Estimates, from a fitted model

For each compound: ML-estimated fundamental gap [eV]; ML-estimated melting point T_m [K]; ML-estimated volume per atom [Å³ per atom]; ML-estimated total thermal conductivity [W/mK]; ML-estimated Debye characteristic temperature [K]
ZnCuSbS3 1.6 960 20.8 1.07 268
cubic Tl2WBr6 [Fm-3m] 1.6 748 30.4 0.66 111
In21.02Bi4.98S38 1.6 1206 22.9 0.93 233
Ba0.3448Sr1.3792H2.447I 3.2 1097 21.8 1.49 236
Ga2CuTe4 1.0 1023 28.6 3.31 208
KNa0.7Li0.3O 3.6 1006 16.45 1.77 364
Ba1.764H2.529Br0.92Ta0.08 2.4 1105 22.1 1.64 213
SrSe0.95Co0.05O3 3.6 1250 15.65 1.51 322
Na2ZrSeO6 3.8 1430 11.85 2.87 544
Ba4Ga2S2Se5 2.5 1433 29.0 0.84 206
La0.95Pr0.05BiFe2O6 2.1 1595 12.42 2.69 388
K2Nb2Sb2S9 1.7 953 25.3 0.98 210
Rb2Zn0.39Hg2.61Te4 1.5 895 35.3 0.317 119
Al6Ge2Se5 1.7 1262 23.3 4.04 275
NaSc(Te2O5)2 4.0 1073 15.76 1.16 279
P0.1H1.9 11.0 54.4 11.79 2.76 174